## Ta2N (10-10) grown on Fe (110)
ML-r2SCAN+rVV10 results
remark: this method failed a lab check
work of interfacial separation: 4.2 J/m^2

## Ia-3d Gd3Ga5O12(110) on Pmn21 Ag3PS4(010)
ML-r2SCAN+rVV10 results
remark: this method failed a lab check
work of interfacial separation: 1.0 J/m^2

## TiAl (110) grown on CdTe (111)B
ML-r2SCAN+rVV10 results
remark: this method failed a lab check
work of interfacial separation: 1.6 J/m^2

## NiMnSb (110) grown on AlN (10-10)
ML-r2SCAN+rVV10 results
remark: this method failed a lab check
work of interfacial separation: 1.8 J/m^2

## MoN (10-11) grown on Nb3S4 (10-10)
ML-r2SCAN+rVV10 results
remark: this method failed a lab check
work of interfacial separation: 2.3 J/m^2

## Pm-3m HoMg(111) on P21/c Ag2SiS3(10-1)
ML-r2SCAN+rVV10 results
remark: this method failed a lab check
work of interfacial separation: 2.8 J/m^2

## HoTe (100) grown on VNi3 (101), coincidence cell 4
ML-r2SCAN+rVV10 results
remark: this method failed a lab check
work of interfacial separation: 2.7 J/m^2

## TaB2 (10-12) grown on K3OI (110)
ML-r2SCAN+rVV10 results
remark: this method failed a lab check
work of interfacial separation: 0.8 J/m^2